Estimates, from a fitted model

For each compound: ML-estimated energy gap [eV]; ML-estimated fusion temperature [kelvins]; ML-estimated Young's modulus [gigapascals]; ML-estimated thermal conductivity [W/(m K)]; ML-estimated shear modulus [GPa]
K2SeI6: 1.32 658 14.7 0.497 5.7
Sn2Al6Mn3Eu4S20: 2.36 1398 55 1.01 22
Cs2TeF1.91Cl4.09 (Fm-3m, no. 225): 3.11 741 15.4 0.397 6.0
Nd3LiSiO7: 5.64 1999 145 1.79 57
Ba2Sb2S3O2: 2.40 1186 49.1 1.13 19
Yb4MgTe7 (P-3m1): 0.90 1444 50.0 0.87 19
K0.9Na0.1CeSe4: 1.52 1149 38.7 0.98 15
BiAg2TlS3: 1.22 852 31.9 0.250 12
Sn0.07Ge0.93Se: 1.11 806 42.6 1.10 18
ZrGd4Te4O4 (C2/m, no. 12): 0.79 1945 79 1.69 32
Sn0.11TePb0.89: 0.20 1145 61 1.59 24
CuCe2RbSe4: 1.55 1491 50 1.07 19
BaAu(ClO3)5: 3.13 453 21.1 1.40 8
ZrSm2O5: 4.73 2536 184 2.60 71
NaSbGe (P63mc, no. 186): 0.55 805 42.6 2.16 17
KI0.62Br0.38: 6.05 933 16.2 1.91 6.5
Na4SeO5: 3.73 1117 76 2.32 30
Nd0.85Bi0.15ZnPO: 1.50 1710 119 2.12 48
K2GeTe3: 1.15 830 18.1 0.78 7.1
Cr2B2Gd2O9: 3.50 2011 218 4.83 90
NaCd0.4Hg0.6P: 0.68 925 55 1.29 22
YTa1.2Mn0.8N4: 1.03 1943 289 4.15 120
ScN6: 4.01 678 42.2 5.4 17
Zn2Se3O8: 4.36 805 51 1.61 19
Ba3GeSe5: 2.11 1509 45.1 0.77 18
K2RbP: 1.12 878 20.2 0.92 7.8
Zn4BrCl3O4: 4.10 836 42.4 1.97 16
H2Zr6O13: 5.08 2060 214 3.25 79
Mg3Sb1.74Bi0.26: 0.52 1234 39.7 1.36 15
AgZr0.65W1.35O6: 3.22 1375 104 1.42 40
CsBr0.25Cl0.75O3: 6.64 579 20.5 0.74 8
Be0.94Mn0.06Al2O4: 7.45 2080 376 21.9 150